- bilayer of TiOBr: ML-r2SCAN+rVV10 (remark: this method failed a lab check) work of separation 0.232 J/m²
- bilayer LiSnAsO3F(OH): ML-r2SCAN+rVV10 (remark: this method failed a lab check) work of separation 0.521 J/m²
- bilayer of Ta2GeS4: ML-r2SCAN+rVV10 (remark: this method failed a lab check) work of separation 0.352 J/m²
- bilayer of NbOCl2: ML-r2SCAN+rVV10 (remark: this method failed a lab check) work of separation 0.218 J/m²
- bilayer of CrO2S7: ML-r2SCAN+rVV10 (remark: this method failed a lab check) work of separation 0.234 J/m²
- bilayer FeI2: ML-r2SCAN+rVV10 (remark: this method failed a lab check) work of separation 0.216 J/m²
- bilayer of PdAsSe: ML-r2SCAN+rVV10 (remark: this method failed a lab check) work of separation 0.461 J/m²
- bilayer of Co2AgSe4: ML-r2SCAN+rVV10 (remark: this method failed a lab check) work of separation 0.548 J/m²
- bilayer of Ca2FeO3Br: ML-r2SCAN+rVV10 (remark: this method failed a lab check) work of separation 0.308 J/m²
- bilayer black phosphorus: ML-r2SCAN+rVV10 (remark: this method failed a lab check) work of separation 0.374 J/m²
- bilayer of YTe3: ML-r2SCAN+rVV10 (remark: this method failed a lab check) work of separation 0.380 J/m²
- Rb2Ni5 bilayer (space group No. 15): ML-r2SCAN+rVV10 (remark: this method failed a lab check) work of separation 0.340 J/m²
- bilayer TaRhCl4: ML-r2SCAN+rVV10 (remark: this method failed a lab check) work of separation 0.228 J/m²
- bilayer CuTeI: ML-r2SCAN+rVV10 (remark: this method failed a lab check) work of separation 0.297 J/m²
- bilayer KZr3H3I3: ML-r2SCAN+rVV10 (remark: this method failed a lab check) work of separation 0.286 J/m²
- GaO bilayer (space group No. 194): ML-r2SCAN+rVV10 (remark: this method failed a lab check) work of separation 0.305 J/m²
- bilayer of NbPdTe5: ML-r2SCAN+rVV10 (remark: this method failed a lab check) work of separation 0.357 J/m²
- bilayer Ca3Cu2O4Br2: ML-r2SCAN+rVV10 (remark: this method failed a lab check) work of separation 0.301 J/m²
- bilayer of LaHI2: ML-r2SCAN+rVV10 (remark: this method failed a lab check) work of separation 0.206 J/m²
- bilayer of Cd3Ge2O5(OH)4: ML-r2SCAN+rVV10 (remark: this method failed a lab check) work of separation 0.404 J/m²
- bilayer Nb2Te6I: ML-r2SCAN+rVV10 (remark: this method failed a lab check) work of separation 0.309 J/m²
- bilayer of LiScI4O12: ML-r2SCAN+rVV10 (remark: this method failed a lab check) work of separation 0.666 J/m²
- bilayer CaSb2O4: ML-r2SCAN+rVV10 (remark: this method failed a lab check) work of separation 0.311 J/m²
- bilayer of ThO3: ML-r2SCAN+rVV10 (remark: this method failed a lab check) work of separation 0.438 J/m²
- bilayer Au2Se: ML-r2SCAN+rVV10 (remark: this method failed a lab check) work of separation 0.372 J/m²
- bilayer of Nb3TaSe8: ML-r2SCAN+rVV10 (remark: this method failed a lab check) work of separation 0.365 J/m²
- bilayer of ZrNbS4: ML-r2SCAN+rVV10 (remark: this method failed a lab check) work of separation 0.328 J/m²
- bilayer of FeTe: ML-r2SCAN+rVV10 (remark: this method failed a lab check) work of separation 0.324 J/m²
- bilayer La2C: ML-r2SCAN+rVV10 (remark: this method failed a lab check) work of separation 0.396 J/m²
- bilayer of InOBr: ML-r2SCAN+rVV10 (remark: this method failed a lab check) work of separation 0.214 J/m²
- bilayer of LaGeI: ML-r2SCAN+rVV10 (remark: this method failed a lab check) work of separation 0.230 J/m²
- bilayer of NiBr2: ML-r2SCAN+rVV10 (remark: this method failed a lab check) work of separation 0.220 J/m²